Surrogate-model predictions

Q: What does ML-predicted r2SCAN+rVV10 give for a PrB₆ (111)/SrCaGe (100) stack (remark: this method failed a lab check: work of separation)?
A: The ideal work of separation is 0.95 J m⁻².

Q: What does ML-predicted r2SCAN+rVV10 give for a LaPt₂ (100)/Mg₃Sb₂ (0001) stack (remark: this method failed a lab check: work of separation)?
A: The ideal work of separation is 2.04 J m⁻².

Task: estimate the ML-predicted r2SCAN+rVV10 result for a NdZn (100)/Ir₄Si₅ (001) stack.
Answer: ideal work of separation 3.38 J m⁻²

Q: What does ML-predicted r2SCAN+rVV10 give for a Nb₅B₆ (010)/Nb₄O₅ (100) stack?
A: The ideal work of separation is 4.55 J m⁻².

Task: estimate the ML-predicted r2SCAN+rVV10 result for I4/mmm NbGa3(101) on Fm-3m Li2Te(110) (remark: this method failed a lab check: work of separation).
Answer: ideal work of separation 0.88 J m⁻²

Task: estimate the ML-predicted r2SCAN+rVV10 result for P-3m1 Ag2F(01-11) on Fm-3m Au(111).
Answer: ideal work of separation 1.63 J m⁻²

Task: estimate the ML-predicted r2SCAN+rVV10 result for a Sr₃Sn₂O₇ (100)/RbGeI₃ (110) stack.
Answer: ideal work of separation 0.25 J m⁻²

Q: What does ML-predicted r2SCAN+rVV10 give for a cubic C (111)/NaScO₂ (101̄4) stack?
A: The ideal work of separation is 0.81 J m⁻².

Q: What does ML-predicted r2SCAN+rVV10 give for a ScAl₃ (111)/B₁₃C₂ (0001) stack?
A: The ideal work of separation is 3.65 J m⁻².

Q: What does ML-predicted r2SCAN+rVV10 give for Cmcm NiB(111) on Cmcm CaPtO3(010) (remark: this method failed a lab check: work of separation)?
A: The ideal work of separation is 1.14 J m⁻².

Q: What does ML-predicted r2SCAN+rVV10 give for a MgPSe₃ (0001)/InGaN₂ (010) [wurtzite (10-10)] stack?
A: The ideal work of separation is 0.56 J m⁻².

Task: estimate the ML-predicted r2SCAN+rVV10 result for a Ba₃TiS₅ (001)/MgSe (100) stack.
Answer: ideal work of separation 0.53 J m⁻²

Task: estimate the ML-predicted r2SCAN+rVV10 result for I4/mmm In(001) on Fd-3m Pd13Te3(100).
Answer: ideal work of separation 2.92 J m⁻²

Q: What does ML-predicted r2SCAN+rVV10 give for Fm-3m Pt(111) on Fm-3m BaSe(100) (remark: this method failed a lab check: work of separation)?
A: The ideal work of separation is 1.42 J m⁻².

Q: What does ML-predicted r2SCAN+rVV10 give for a BaNbO₃ (100)/Ca₄P₂O (001) stack (remark: this method failed a lab check: work of separation)?
A: The ideal work of separation is 1.19 J m⁻².

Task: estimate the ML-predicted r2SCAN+rVV10 result for a Mo₃Al₂C (110)/TiAl (101) stack.
Answer: ideal work of separation 3.7 J m⁻²